Estimates, from a fitted model

# ML-estimated static dielectric constant; ML-estimated thermal conductivity [W/(m K)]; ML-estimated rigidity modulus [GPa]; ML-estimated Debye θ [K]
Zn₆RhS₅Cl₅ 8 1.31 19.0 250
Bi0.67In0.33VO4 32 1.59 37.3 330
BeGaSiO₄(OH) 7.0 6.1 78 690
P2₁/c CdH₄Mo₂O₅ 10 1.82 22.4 320
Sr2NdNbO6 31 1.82 63 420
P1̄ Li₂W₂S₇ 10 2.01 12.5 210
Zn₀.₃₃Sr₀.₆₇O 13 2.45 52 410
Sr6Cu5O15 18 2.42 51 400
CeBiO₃ 34 1.68 42.8 290
Sr4BaGe2S10Ni 12 0.89 23.7 280
BaCaSi 28 1.31 19.4 240
Ba₁.₇Sr₀.₃YbSbCe₀.₀₁₈O₆.₀₄ 21 3.16 68 400
I4/m Sr₂EuNbO₆ 33 2.62 63 400
SrTa₂S₆ 25 2.07 21.7 220
KNaO 10 2.67 19.9 370
EuTaS4 17 1.68 25.7 230
SrNb2Y2O9 26 1.32 69 480
Pb₀.₉Cd₀.₁TiO₃ 120 2.20 44.5 320
Tb₄Tl₆Cr₆S₂₇ 16 0.96 18.5 220
Mg2V6Ge3O23 10 3.27 46.5 510
Pna2₁ CaGeN₂ 14 12.4 62 510
TbScS₃ 21 1.50 38.5 330
Ba₄SrP₄O₁₅ 10 1.71 34.2 370
Li₂CdAs₄O₁₂ 8 2.88 36.2 400